# Approximate values from a learned model for possibly hypothetical materials

Oxygen at the phosphorus position (O_P) in Sn₂Be₂As₃P (C2) (in the growth that favours it most) was studied in ML-r2SCAN with HSE06 band edges (remark: further charges may be stable), where its ΔEf(q = 0) with the Fermi energy at the VBM equals 3.50 eV.